# Machine-learning estimates for possibly hypothetical materials (not simulated directly)

With ML-hybrid DFT (HSE06), we obtain for CaSe₂F (Imma) an estimated band gap of 0.00 eV.